Approximate values: calculated results with some random noise added.

The approximate r2SCAN meta-GGA value of the lowest energy found relative to the nearest-neighbour configuration for defects 4.18 Å apart in charge state -3 for the N_O–Mg_Hf complex in HfO₂ (Pca2₁) is -0.43 eV.
Using approximate r2SCAN meta-GGA, we find that the lowest energy found relative to the nearest-neighbour configuration for defects 3.97 Å apart in charge state 0 for the Si_B–C_As complex in zincblende BAs is about 1.21 eV.
The short answer is that the approximate r2SCAN meta-GGA lowest energy found relative to the nearest-neighbour configuration for defects 4.24 Å apart in charge state -2 for the N_O–Lu_Hf complex in monoclinic HfO₂ (P2₁/c) is about -0.30 eV.
Applied to the Mg_Si–C_Si complex in β-Si₃N₄, approximate r2SCAN meta-GGA gives the lowest energy found relative to the nearest-neighbour configuration for defects 3.89 Å apart in charge state -2 as 0.6 eV.
What does approximate r2SCAN meta-GGA give for the lowest energy found relative to the nearest-neighbour configuration for defects 4.37 Å apart in charge state +3 of the V_O–Nb_Ti complex in antiferrodistortive SrTiO₃ (remark: sensitive to the host's soft mode; the perfect host can distort, which the reference lacks)? about -0.3 eV.
Based on approximate r2SCAN meta-GGA, the lowest energy found relative to the nearest-neighbour configuration for defects 4.72 Å apart in charge state 0 for the V_O–C_O complex in monoclinic HfO₂ is estimated at about 1.05 eV.
With the approximate r2SCAN meta-GGA functional, the lowest energy found relative to the nearest-neighbour configuration for defects 4.54 Å apart in charge state -2 for the Mg_Ga–C_N complex in GaN works out to -0.8 eV.
With exchange and correlation described by approximate r2SCAN meta-GGA, the lowest energy found relative to the nearest-neighbour configuration for defects 4.47 Å apart in charge state -1 for Al on Ga's site next to Be on Ga's site in beta-Ga2O3 (C2/m) is about -0.27 eV.
The approximate r2SCAN meta-GGA data give the lowest energy found relative to the nearest-neighbour configuration for defects 3.4 Å apart in charge state 0 for the N_O–Ge_Ga complex in β-Ga₂O₃ (C2/m) as about 0.54 eV.
In this work, the lowest energy found relative to the nearest-neighbour configuration for defects 4.05 Å apart in charge state -1 for N on O's site next to Ti on Zr's site in monoclinic ZrO2 (P21/c) at the approximate r2SCAN meta-GGA level is about 0.06 eV.
Note that the approximate r2SCAN meta-GGA lowest energy found relative to the nearest-neighbour configuration for defects 4.78 Å apart in charge state -2 for the C_As–C_As complex in cubic BAs is about -0.35 eV.
In this work, the lowest energy found relative to the nearest-neighbour configuration for defects 4.31 Å apart in charge state -2 for the V_In–F_O complex in c-In₂O₃ at the approximate r2SCAN meta-GGA level is about 0.68 eV.
Approximate r2SCAN meta-GGA lowest energy found relative to the nearest-neighbour configuration for defects 5.55 Å apart in charge state -1 for the V_Ge–B_Ge complex in zincblende SiGe (F-43m, atomically ordered alloy) (remark: B_Ge–v_Ge(-1) can rearrange into a lower defect): 0.0 eV.
For a system consisting of the Zr_Y–F_O complex in cubic Y₂O₃, the approximate r2SCAN meta-GGA lowest energy found relative to the nearest-neighbour configuration for defects 4.0 Å apart in charge state +2 is about -0.22 eV.
Method: approximate r2SCAN meta-GGA; property: lowest energy found relative to the nearest-neighbour configuration for defects 5.91 Å apart in charge state 0; structure: the S_P–C_P complex in InP; value: 0.16 eV.
Method: approximate r2SCAN meta-GGA; property: lowest energy found relative to the nearest-neighbour configuration for defects 4.53 Å apart in charge state 0; structure: the N_O–F_O complex in zircon-type HfSiO₄; value: 0.5 eV.
For the Mg_Zn–Cl_O complex in ZnO, the approximate r2SCAN meta-GGA lowest energy found relative to the nearest-neighbour configuration for defects 3.79 Å apart in charge state +1 is -0.22 eV.
